Co2FeAl(111)/Au(100) stack, fit 3; ML-r2SCAN+rVV10 (remark: this method failed a lab check); ideal work of separation 3.55 J/m^2
t-ZrO2(100)/KAgO(110) stack; ML-r2SCAN+rVV10 (remark: this method failed a lab check); ideal work of separation 1.15 J/m^2
GaSe(0001) (P6_3/mmc)/NbBO4(100) stack; ML-r2SCAN+rVV10 (remark: this method failed a lab check); ideal work of separation 0.26 J/m^2
Au(111)/GeSe(100) stack, fit 2; ML-r2SCAN+rVV10 (remark: this method failed a lab check); ideal work of separation 0.86 J/m^2
TiGe2(111)/InGaN2(010) [wurtzite (10-10)] stack; ML-r2SCAN+rVV10 (remark: this method failed a lab check); ideal work of separation 1.95 J/m^2
R-3m RbYS2(11-20) on R-3m RbErO2(10-14); ML-r2SCAN+rVV10 (remark: this method failed a lab check); ideal work of separation 0.74 J/m^2
Al(100)/rhombohedral LaAlO3(11-20) stack; ML-r2SCAN+rVV10 (remark: this method failed a lab check); ideal work of separation 1.22 J/m^2
P-3m1 TiSe2(0001) on P63/mmc BN(0001); ML-r2SCAN+rVV10 (remark: this method failed a lab check); ideal work of separation 0.30 J/m^2
MgGeN2(010)/Be(0001) stack; ML-r2SCAN+rVV10 (remark: this method failed a lab check); ideal work of separation 2.31 J/m^2
Cmcm La3TaO7(001) on I4/mmm Ba2ZnN2(001); ML-r2SCAN+rVV10 (remark: this method failed a lab check); ideal work of separation 1.57 J/m^2
P63/mmc WSe2(0001) on Fdd2 Ba3P4(010); ML-r2SCAN+rVV10 (remark: this method failed a lab check); ideal work of separation 0.40 J/m^2
Co2MnSi(110)/InP(110) stack; ML-r2SCAN+rVV10 (remark: this method failed a lab check); ideal work of separation 2.21 J/m^2
P63/mmc Mg(0001) on Pm-3m CuAu3(111); ML-r2SCAN+rVV10 (remark: this method failed a lab check); ideal work of separation 2.31 J/m^2
BaO2(001)/LaP(100) stack; ML-r2SCAN+rVV10 (remark: this method failed a lab check); ideal work of separation 0.94 J/m^2
ZnTe(100)/Ca3Ti2O7(100) stack; ML-r2SCAN+rVV10 (remark: this method failed a lab check); ideal work of separation 0.79 J/m^2
PtGe(101)/CaTiO3(001) stack; ML-r2SCAN+rVV10 (remark: this method failed a lab check); ideal work of separation 0.97 J/m^2
Ca2Ta2O7(110)/SrTiO3(110) stack; ML-r2SCAN+rVV10 (remark: this method failed a lab check); ideal work of separation 0.99 J/m^2
AgCl(100)/TiO2(100) (P4_2/mnm) stack; ML-r2SCAN+rVV10 (remark: this method failed a lab check); ideal work of separation 0.39 J/m^2
Sr3SnO(110)/W2C(010) stack; ML-r2SCAN+rVV10 (remark: this method failed a lab check); ideal work of separation 1.87 J/m^2
Nb5Si3(110)/Sc2Si2O7(110) stack; ML-r2SCAN+rVV10 (remark: this method failed a lab check); ideal work of separation 1.55 J/m^2
BAs(111)B/Ag3PSe4(010) stack; ML-r2SCAN+rVV10 (remark: this method failed a lab check); ideal work of separation 0.97 J/m^2
P4/mbm Hf3Ge2(100) on Pm-3m Ni3Si(110); ML-r2SCAN+rVV10 (remark: this method failed a lab check); ideal work of separation 4.86 J/m^2
I4/mcm Mo5Ge3(100) on Fm-3m CrN(100); ML-r2SCAN+rVV10 (remark: this method failed a lab check); ideal work of separation 2.31 J/m^2
PbTe(110)/Ba2TiO4(10-1) stack; ML-r2SCAN+rVV10 (remark: this method failed a lab check); ideal work of separation 0.68 J/m^2
Na(110)/CoSi2(110) stack, fit 4; ML-r2SCAN+rVV10 (remark: this method failed a lab check); ideal work of separation 1.47 J/m^2
PdSe(001)/Si(110) stack; ML-r2SCAN+rVV10 (remark: this method failed a lab check); ideal work of separation 1.95 J/m^2
TiSi2(010) (Cmcm)/Nb6C5(11-1) stack; ML-r2SCAN+rVV10 (remark: this method failed a lab check); ideal work of separation 3.37 J/m^2
P4/mbm Mo3B2(201) on Fddd Sc2Te3(001); ML-r2SCAN+rVV10 (remark: this method failed a lab check); ideal work of separation 1.56 J/m^2
LuRh2(100)/hexagonal MoS2(0001) stack; ML-r2SCAN+rVV10 (remark: this method failed a lab check); ideal work of separation 1.60 J/m^2
TiSe2(0001)/NbB2(10-11) stack; ML-r2SCAN+rVV10 (remark: this method failed a lab check); ideal work of separation 0.86 J/m^2
SrHg(100)/GeAsSe(001) stack; ML-r2SCAN+rVV10 (remark: this method failed a lab check); ideal work of separation 1.49 J/m^2
Co2Si(001)/BiOF(001) stack; ML-r2SCAN+rVV10 (remark: this method failed a lab check); ideal work of separation 0.75 J/m^2